# Surrogate-model predictions for materials that may not exist

ML-r2SCAN shifted to the HSE06 gap run on KAsBrF3 in P-1 finished: static index of refraction (electronic only) = 1.69
ML-r2SCAN+rVV10 shifted to the HSE06 gap run on MgGa2Br8 in C2/m finished: static index of refraction (electronic only) = 1.86
ML-r2SCAN+U shifted to the HSE06 gap run on ordered Cs0.5Na0.5ZrF5 in C2/m finished: static index of refraction (electronic only) = 1.488
ML-r2SCAN+rVV10 shifted to the HSE06 gap run on C18H48Si4Sn in R3 finished: static index of refraction (electronic only) = 1.68